Surrogate-model predictions

{"compound": "ZrO2", "space_group": "P42/nmc", "system": "In migration by the vacancy mechanism, tetragonal, on Zr's site, paired with a vacancy of Zr, charge -5", "method": "surrogate r2SCAN meta-GGA", "migration barrier [eV]": 2.57}
{"compound": "YF₃", "space_group": "Pnma", "system": "Geᵢ diffusion, orthorhombic, neutral charge state", "method": "ML-r2SCAN meta-GGA", "migration barrier [eV]": 0.69}
{"compound": "ZnTe", "space_group": "F-43m", "system": "Sn migration by the interstitial mechanism, zinc-blende, charge +2", "method": "ML-r2SCAN meta-GGA", "migration barrier [eV]": 1.03}
{"compound": "Y₂O₃", "space_group": "Ia3̄", "system": "Cuᵢ diffusion, bixbyite, 2+ charge state", "method": "surrogate HSE06 hybrid DFT", "migration barrier [eV]": 0.88}
{"compound": "Al₂O₃", "space_group": "C2/m", "system": "Wᵢ diffusion, θ-phase, neutral charge state", "method": "surrogate r2SCAN meta-GGA", "migration barrier [eV]": 0.77}
{"compound": "TiO2", "space_group": "I41/amd", "system": "Ta migration by the interstitial mechanism, anatase, charge +3", "method": "surrogate r2SCAN meta-GGA", "migration barrier [eV]": 1.77}
{"compound": "ordered Si₀.₅Ge₀.₅", "space_group": "F4̄3m", "system": "Sᵢ diffusion, ordered zinc-blende, 1+ charge state", "method": "ML-r2SCAN meta-GGA", "migration barrier [eV]": 1.4}
{"compound": "GeO2", "space_group": "P42/mnm", "system": "N migration by the interstitial mechanism, rutile, charge 0", "method": "ML-HSE06 hybrid DFT", "migration barrier [eV]": 1.32}